# Output of a DFT surrogate for known or invented materials

With ML-r2SCAN with HSE06 band edges, we obtain for the CdTe(001)/V₃Rh interface (remark: this method failed a lab check) a Schottky barrier height for holes of 0.75 eV.

With ML-r²SCAN, we obtain for intermetallic ScTi₄Fe₂ in R-3m a ⟨ε2^inter⟩ (800–2500 nm) of 35.7.

Calculations on a monoclinic MgWO₄(010)/cubic La₂Hf₂O₇(110) stack with ML-r2SCAN+rVV10 yield a closest atomic contact across the interface of 2.02 angstrom.

Calculations on Y8GeBi3Te4 in R-3m with ML-r2SCAN+rVV10 yield a fraction of incident sunlight absorbed by an opaque specimen of 61.6 %.

Calculations on Na on Li's site in Li2GeSeS2 in Cmc21 with ML-r2SCAN, against HSE06's band edges yield a trap depth of the deepest defect level, relative to the nearest band edge of 0.62 eV.

With ML-r²SCAN, we obtain for Nb10Ga6C in P-31m a (ρλ)_max (worst transport axis) of 32.4 ×10⁻¹⁶ Ω m².

With ML-r2SCAN+rVV10, we obtain for barium zinc bismuth phosphide (Ba₂ZnBiP) in P2₁/m a lattice vibrational free energy at 200 K of -17.8 meV per atom.

With ML-r²SCAN, we obtain for intermetallic Sr₃Al₈ in Immm an interconnect figure of merit ρλ of 23.9 ×10⁻¹⁶ Ω m².

With ML-r²SCAN, we obtain for Ni₆Ge₂B in P-62m a minimum plasma frequency of 3.89 eV.

Calculations on InSi₂AgTe₄S₃ in I-4 with ML-r2SCAN and r2SCAN+rVV10 yield an ε0 − ε∞ of 3.31.

With ML-r²SCAN, we obtain for intermetallic Sc₂Co₂Ga in I4mm a Young's modulus of 117 GPa.

With ML-r²SCAN, we obtain for Sm₄O₄S₃ in Amm2 a polaron-renormalized electron effective mass of 0.63 m0.

Calculations on ZrNiAl2Si in P4/mmm with ML-r²SCAN yield a C66 of 88.3 GPa.

Calculations on amorphous 59SiO₂·41HfO₂ with ML-r2SCAN+rVV10 (remark: a learned potential made the glass) yield an average distance between bonded atoms of 1.850 angstrom.

With ML-r²SCAN, we obtain for Fe6Co5Rh in Cmmm a spin polarisation of the current of 69 %.

Calculations on GaAgTeSe in Cc with ML-r2SCAN+rVV10 and r2SCAN yield a frequency ω of the strongest infrared-active mode of 233 cm^-1.

With ML-r²SCAN, we obtain for Ta4MgB in P4/mcc (remark: probably metallic, and in good metals electrons carry most of the heat) a κph,min of 0.94 W/m-K.

Calculations on a monoclinic BiVO₄(010)/orthorhombic BaTiO₃(100) stack with ML-r2SCAN+rVV10 yield a closest atomic contact across the interface of 2.02 angstrom.

Calculations on scandium palladium germanide (Sc₂Pd₅Ge₅) in C2/m with ML-r²SCAN yield a real permittivity ε′ at 633 nm of -1.8.

Calculations on intermetallic La₂Ag₂In₃ in C2/m with ML-r²SCAN yield a ⟨ε2^inter⟩ (800–2500 nm) of 40.8.

Calculations on InTeH₂ in C2/m with ML-r²SCAN yield a r2SCAN Eg w/o SOC of 1.22 eV.

With ML-r2SCAN+rVV10, we obtain for a-Ge₁₆Si₂₃Te₆₁ (remark: a learned potential made the glass) an average distance between bonded atoms of 2.580 angstrom.

With ML-r²SCAN, we obtain for K₃GeNO₃F₆ in P6₃/mmc a band strength A of the most intense IR absorption of 1403 km/mol.

Calculations on intermetallic Ti₂Fe₃ in I4/mmm with ML-r²SCAN yield an unscreened Drude plasma energy of 4.35 eV.